| crystal | space group | functional | plasma frequency [eV] |
|---|---|---|---|
| Pt<sub>9</sub>Au<sub>2</sub>Si | P4/mmm | ML-r2SCAN | 4.85 |
| YbSnTeO<sub>6</sub> | P312 | ML-r2SCAN | 1.13 |